Estimates for ideal, clean interfaces

the cubic CdS(110)/M-LiTa₃O₈(110) interface was studied in estimated r2SCAN+rVV10, where its interface separation energy equals 0.34 J/m^2.